Ba2CaWO6(10-10) surface (space group No. 148), from the bulk band edges | ML-r²SCAN | ionization energy: 4.10 eV
Sr3P4(301) surface (space group No. 43), from the bulk band edges | ML-HSE | ionization energy: 3.86 eV
CdGeN2(010) surface (space group No. 14), from the bulk band edges | ML-HSE | ionization energy: 6.09 eV
B6H8MnO4 (space group C2/c), (20-1) surface, from the bulk band edges | ML-HSE | ionization energy: 6.56 eV
Sr3GeN3(01-12) surface (space group No. 148), from the bulk band edges | ML-HSE | ionization energy: 2.89 eV
Cs3P6N11(100) surface (space group No. 213), from the bulk band edges | ML-r²SCAN | ionization energy: 5.06 eV
CrUTiO6(11-22) surface (space group No. 149), from the bulk band edges | ML-HSE | ionization energy: 6.79 eV
MnCdTe2(100) surface (space group No. 115), from the bulk band edges | ML-HSE | ionization energy: 6.05 eV